Rough figures, taken from calculations and perturbed at random

formula & symmetry & system & functional & remark & result \\
\hline
silicon & - & Te_Si substitutional defect directly beside the Se-on-Si substitution & approximate HSE06 & - & fixed-charge binding energy for Se_Si(+1) + Te_Si(+1) → Se_Si–Te_Si(+2) 1.28 eV \\
InGaZnO4 & P2/m & V_O-H_i pair, an ordered alloy & approximate HSE06 & - & pair binding energy (v_O(0) + H_i(+1) → v_O–H_i(+1)) 1.13 eV \\
baddeleyite-type HfO2 & - & one N atom in place of a host O atom in the first coordination shell of the Y-on-Hf substitution & approximate HSE06 & the host may rearrange around N_O–Y_Hf(+1) & binding energy of the +1 complex 0.35 eV \\
4H-SiC & P63mc & O_C-Ti_Si pair & approximate HSE06 & - & binding energy (positive if they attract) (O_C(+1) + Ti_Si(0) → O_C–Ti_Si(+1)) 1.48 eV \\
beta-Si3N4 & P63/m & P on Si's site next to interstitial O & approximate HSE06 & - & binding energy with pair and constituents neutral 3.35 eV \\
Hf0.5Zr0.5O2 in hafnia's polar orthorhombic form, with Hf and Zr in alternate (001) planes & - & Sr_Hf substitution beside aluminum on the zirconium site & approximate HSE06 & the host may rearrange around Al_Zr–Sr_Hf(-1) & complex binding energy for total charge -1 1.29 eV \\
wurtzite ZnO & - & nearest-neighbor pair of a N atom occupying an O site and Cu substituting for Zn & approximate HSE06 & - & binding energy (positive if they attract) (Cu_Zn(0) + N_O(-1) → Cu_Zn–N_O(-1)) 0.11 eV \\
molybdenite (MoS2) & P63/mmc & V_Mo-V_Mo complex & approximate HSE06 & v_Mo–v_Mo(-1) can rearrange into a lower defect; v_Mo–v_Mo can rearrange into a lower defect; the host may rearrange around v_Mo–v_Mo(-1) & binding energy for v_Mo(-1) + v_Mo(0) → v_Mo–v_Mo(-1) 3.29 eV \\
wurtzite GaN & - & nearest-neighbour configuration of substitutional C on the Ga site and substitutional O on the N site & approximate HSE06 & - & binding energy (positive if they attract) (between neutral defects) 0.92 eV \\
h-BN & - & B_N-Mg_B complex & approximate HSE06 & - & binding energy of the pair in charge state +1 5.03 eV \\
rock-salt MgO & - & N_O substitution paired with the magnesium vacancy & approximate HSE06 & N_O–v_Mg can rearrange into a lower defect & binding energy associated with N_O(-1) + v_Mg(-2) → N_O–v_Mg(-3) -1.32 eV \\
α-quartz SiO2 & - & aluminum at a silicon site next to an extra, interstitial lithium atom & approximate HSE06 & - & fixed-charge binding energy (q = 0) 1.02 eV \\